Calculated results with some random noise added

bromellite (BeO), vacancy of Be next to interstitial H by approximate HSE06 => position of the 0/-1 level above the VBM 1.8 eV
monoclinic HfO2, Ba_Hf-Si_Hf complex by approximate HSE06 (remark: the host may rearrange around Ba_Hf–Si_Hf(+1); a lower state of Ba_Hf–Si_Hf(+1) may be missing; the host may rearrange around Ba_Hf(+1); a lower state of Ba_Hf(+1) may be missing) => binding energy (positive if they attract) (Ba_Hf(+1) + Si_Hf(0) → Ba_Hf–Si_Hf(+1)) 1.87 eV
zinc-blende GaAs, Be occupying one Ga site next to a single Se atom replacing As by approximate HSE06 => binding energy evaluated at the conduction band's bottom 0.02 eV
α-quartz SiO2 (space group P3221), F in place of one O atom paired with a F atom occupying an O site by approximate HSE06 => defect-pair binding energy for F_O(-1) + F_O(+1) → F_O–F_O(0) 2.9 eV
InGaZnO4 (space group P2/m), nearest-neighbour pair of a single N atom replacing O and Al occupying one Zn site, an ordered alloy by approximate HSE06 => charge-conserving binding energy for Al_Zn(+1) + N_O(-1) → Al_Zn–N_O(0) 0.34 eV
h-BN (space group P63/mmc), nearest-neighbor pair of silicon substituting for boron and boron substituting for nitrogen by approximate HSE06 => energy released by the reaction B_N(-1) + Si_B(0) → B_N–Si_B(-1) 2.03 eV
monoclinic ZrO2, titanium replacing a zirconium atom beside carbon on the oxygen site by approximate HSE06 (remark: the host may rearrange around C_O–Ti_Zr(+6); C_O–Ti_Zr(+6) may not be converged; C_O(+6) may not be converged) => fixed-charge binding energy (q = +6) 0.74 eV
zinc-blende AlAs, Zn_i(+2) by approximate r2SCAN => migration energy (in all three dimensions) 0.48 eV